Properties predicted by machine learning (not calculations):

Na2MnSnO4 (Pc) | ML-r2SCAN, with HSE06's ε∞ | static dielectric constant 6.18
amorphous Ca7Te93 | ML-r2SCAN with HSE06's shift (remark: a learned potential made the glass; this method failed a lab check) | predicted Tauc gap 0.56 eV
Sr6Th9Ga3Au14 (Pmmm) | ML-r2SCAN, quasi-harmonic to first order | mean linear thermal expansion at 300 K by r2SCAN 13.1 10⁻⁶/K
monolayer SnSe on Ca2N | ML-r2SCAN+rVV10 with HSE06 band edges (remark: this method failed a lab check) | electron barrier 0.65 eV
Ge6As2P6Se3 (P31m), carriers: electrons | ML-HSE06 with spin-orbit coupling where it matters, over all directions | mean electron effective mass 0.37 m_e
Au₁₁Mg₁₇Ti₅₁Zr₂₁ glass | ML-r²SCAN (remark: a learned potential made the glass) | formation energy 0.00 eV/atom
hexagonal Cr₂AlC(101̄0)/cubic MgO(100) interface | ML-r2SCAN+rVV10 with HSE06 band edges (remark: this method failed a lab check) | electron barrier 3.12 eV
orthorhombic TaB(010)/orthorhombic Pb₂OClF(010) interface | ML-r2SCAN+rVV10 with HSE06 band edges (remark: this method failed a lab check) | electron barrier 0.73 eV
SrMgCuO₅ (P2₁/c) | ML-r2SCAN+U | formation energy -1.62 eV/atom
Na₂BeSiO₄(010) surface (Pc) | ML-r²SCAN | ionization energy 5.54 eV
LaGaO₃–La₀.₅Bi₀.₅GaO₃ heterointerface, coherently strained to (001)-oriented SrTiO₃ | an ML model of a dielectric-dependent hybrid with spin–orbit coupling (remark: this method failed a lab check) | electron barrier from the first layer into the second -0.85 eV
Hg0.6875Zn0.3125Te/Zn0.375Cd0.625Te on CdTe(001) | ML-HSE06 with spin–orbit coupling (remark: this method failed a lab check) | electron barrier from the first layer into the second 0.83 eV
PdHg (P4/mmm), neutral vacant Hg site (Vac_Hg), Hg-rich | ML-r²SCAN | formation energy 1.13 eV
Ni₂Pd₃Au₂S₉ (Cmme) | ML-HSE | predicted band gap 0.28 eV
Ba₆La₅Nb₄Ni₅(111) surface (Pmc2₁) | ML-r2SCAN+rVV10 | work function 2.44 eV
ZrO₂(111) (baddeleyite type) with a Li(110) overlayer | ML-r2SCAN+rVV10 with HSE06 band edges | electron barrier 0.54 eV
crystalline W₃Pt on top of a-ZrO₂ | ML-r²SCAN (remark: a learned potential made the glass; this method failed a lab check) | effective work function 4.16 eV
Pr₃Y₂Al₂Si₅B₁₅ (C2/m) | ML-r2SCAN, quasi-harmonic to first order | mean linear thermal expansion at 300 K by r2SCAN 7.0 10⁻⁶/K
Fm-3m NiSi2(111) on Pmn21 Cu2HgSiS4(010) | ML-r2SCAN+rVV10 with HSE06 band edges (remark: this method failed a lab check) | electron barrier 0.40 eV
GaN(101̄0) contacted by Nb₃Sb | ML-r²SCAN | interface energy 1.29 J/m²
Ta₃FeNi₃O (P3m1) | ML-r²SCAN | plasma frequency 1.99 eV
ordered In₀.₅Ga₀.₅P (I4̄2d), Ga on the In site (Ga_In), in the growth that favours it most | ML-r2SCAN with HSE06 band edges (remark: further charges may be stable) | formation energy with Fermi level in mid gap 0.04 eV
AuAlGe (P4/nmm), (101) surface | ML-r²SCAN | work function 4.57 eV
Mg₂Ag₃Zn (P6₃/mmc) | ML-r2SCAN, quasi-harmonic to first order | mean linear thermal expansion at 300 K by r2SCAN 18.7 10⁻⁶/K
crystalline Mo3TiN4 on amorphous HfSiO4 | ML-r²SCAN (remark: a learned potential made the glass; this method failed a lab check) | effective work function 4.09 eV
Ca₃Mg₂U₅P₁₀O₄₀ (Cm) | ML-r2SCAN+U (remark: without LO-TO splitting) | highest zone-center phonon frequency 1207 cm-1
magnesium tin nitride (I4̄2d) | ML-r2SCANh | predicted band gap 2.18 eV
Sc₅Se₃S₃(131) surface (C2/m) | ML-r²SCAN | work function 3.29 eV
Ba0.5Pb0.5ZrO3/K0.5Ag0.5NbO3 on SrZr0.5Ti0.5O3(001) | an ML model of a dielectric-dependent hybrid with spin–orbit coupling (remark: this method failed a lab check) | hole barrier from the first layer into the second 0.30 eV
TaNb₃Re₃B₃Pd₂ (Cmcm) | ML-r²SCAN | plasma frequency 2.93 eV
Cs₄B₂S₅ (C2/c) | ML-HSE | electronic permittivity 3.22
Pt₂As(112̄1) surface (P6₃/mmc) | ML-r²SCAN | surface energy 0.95 J/m2